Output of a DFT surrogate for real and hypothetical materials (not first-principles results).

Within ML-GGA-PBEsol, the (111) surface of HfZrN (Cmmm) is found to have an E_vac − E_F of 3.85 eV. Within ML-r²SCAN, tetragonal Cu1 F1 Gd1 Te1 (No. 129) is found to have an electron effective mass m* of 1.57 m₀. Within ML-r2SCAN+rVV10 with HSE06 band edges, cubic Rb2S(111) grown on cubic InSb(111)A is found to have a valence band offset (Rb2S relative to InSb) of -1.70 eV. tetragonal intermetallic Mg3ZrNb2Al2 (No. 127) was studied in ML-r2SCAN, quasi-harmonic to first order, where its r²SCAN orientation-averaged coefficient of linear thermal expansion at 300 K equals 10.4 10⁻⁶/K. Within ML-r2SCAN+rVV10 with HSE06 band edges, the TaSe2/1L-α-In2Se3 (tetrahedral In down) contact (remark: this method failed a lab check) is found to have an E_c − E_F at the interface of 1.29 eV. the Ga(010)/1L-antimonene contact was studied in ML-r2SCAN+rVV10, where its unrelaxed W_sep equals 0.97 J m-2. Within ML-HSE, orthorhombic CrMo2F9 (chromium molybdenum fluoride) (No. 63) is found to have an estimated band gap of 2.90 eV. Within ML-r2SCAN+rVV10, the (100) surface plane of triclinic LiIn2Cl7 (lithium indium chloride) (No. 2) is found to have an IP of 8.31 eV.